Machine-learned estimates follow: all values approximate what the named method would give, and none is a calculation or measurement. Some random noise has been added.

In the case of Li at an interstitial site located at the Si(110)/Hf2Ga3 boundary (remark: an idealized interface), the minimum segregation energy (interface minus semiconductor interior, at the most favourable site) from ML-predicted r2SCAN is about -1.2 eV.
Using ML-predicted r2SCAN, we find that the interface segregation energy (lowest-energy interface site minus semiconductor bulk site) for an interface between NbSi2 and SiGe(001) containing a single Mn interstitial (remark: an idealized interface) is -4.0 eV.
Going by ML-predicted r2SCAN, the minimum segregation energy (interface minus semiconductor interior, at the most favourable site) for one Fe atom in an interstitial position at the interface of Ge(001) with an overlayer of Ti (remark: an idealized interface) should be about -3.8 eV.
Density functional theory with ML-predicted HSE06 puts the complex binding energy (sum of the two neutral formation energies minus that of the neutral pair) for the first-neighbour pair formed by the N vacancy and one H atom in an interstitial position in Si2N2O (Cmc21) at 3.7 eV.
We consider an interface between FeGe and Ge(001) containing one Ru atom in an interstitial position (remark: an idealized interface), for which the ML-predicted r2SCAN best-site segregation energy (interface minus semiconductor interior) is -3.13 eV.
System: an extra Li atom between lattice sites trapped by a vacancy with three C on neighbouring lattice sites in germanium; functional: ML-predicted HSE06; trapping energy (energy released when the neutral cluster binds one more neutral interstitial): 2.6 eV.
Modelling Si containing a single Cl interstitial attached to a monovacancy with one Te substituted in its first shell with ML-predicted HSE06, one finds that the interstitial binding energy (relative to the existing neutral cluster and a distant neutral interstitial, positive if bound) is 3.6 eV.
Property: defect binding energy (pair and separate parts all uncharged, positive means bound); system: a pair of adjacent defects in wurtzite ZnO comprising Ge at a site normally held by Zn and the Pd_i defect; ML-predicted HSE06 value: about 0.89 eV.
Question: For a complex of a single Cu atom replacing Si and S on the Si sublattice at nearest-neighbour separation in SiGe (F-43m), what is the neutral complex binding energy in ML-predicted HSE06? Answer: 1.80 eV.
The table lists the ML-predicted r2SCAN segregation energy (minimum dopant energy over interface sites minus its energy within the semiconductor) for an interstitial Cl atom at the boundary between Si(110) and a film of Mo3Ga (remark: an idealized interface) as -3.6 eV.
